a-Hf₀.₈₅Al₀.₀₉Ta₀.₀₆O₁.₉₈₅ was studied in ML-r2SCAN+rVV10 (remark: a learned potential made the glass), where its energy of formation from the elements equals -3.65 eV per atom. Within ML-r2SCAN+rVV10, a-La₂O₃-Al₂O₃-SiO₂ (31.9 mol% SiO₂ and 20.2 mol% Al₂O₃, balance La₂O₃) (remark: a learned potential made the glass) is found to have an energy of formation from the elements of -3.52 eV per atom. Within ML-r2SCAN+rVV10, a-SiO₂-CaO-P₂O₅ (25 mol% CaO and 4.2 mol% P₂O₅, balance SiO₂) (remark: a learned potential made the glass) is found to have an energy of formation from the elements of -3.03 eV per atom. Within ML-r2SCAN+rVV10, a-Si₀.₈₄Zr₀.₁₆OxNy (N/(N+O) = 0.25) (remark: a learned potential made the glass) is found to have an energy of formation from the elements of -2.50 eV per atom. Within ML-r2SCAN+rVV10, amorphous Zr56La44 oxynitride with 30% N (remark: a learned potential made the glass) is found to have an energy of formation from the elements of -3.05 eV per atom. amorphous P14Ge8Ga78 was studied in ML-r2SCAN+rVV10 (remark: a learned potential made the glass), where its energy of formation from the elements equals 0.05 eV per atom. amorphous Sb36Te35Se29 was studied in ML-r2SCAN+rVV10 (remark: a learned potential made the glass), where its energy of formation from the elements equals -0.08 eV per atom. Hf₁₅Ti₈₅ metallic glass was studied in ML-r2SCAN meta-GGA (remark: a learned potential made the glass), where its energy of formation from the elements equals 0.12 eV per atom. Fe₁₀Ni₆₄P₂₆ metallic glass was studied in ML-r2SCAN meta-GGA (remark: a learned potential made the glass), where its energy of formation from the elements equals -0.32 eV per atom. Within ML-r2SCAN meta-GGA, B₁₂Co₆₅Ta₂₃ metallic glass (remark: a learned potential made the glass) is found to have an energy of formation from the elements of -0.02 eV per atom. Within ML-r2SCAN+rVV10, a-Al₀.₆₇La₀.₃₃OxNy (N/(N+O) = 0.44) (remark: a learned potential made the glass) is found to have an energy of formation from the elements of -2.49 eV per atom. Within ML-r2SCAN+rVV10, amorphous Ge22Sb31Te47 (remark: a learned potential made the glass) is found to have an energy of formation from the elements of 0.06 eV per atom.